ordered CdI0.5Cl1.5 (R-3m), Cl interstitial by ML-DD-RSH-CAM (remark: further charges may be stable) -> transition level above valence band (0/-1) 2.50 eV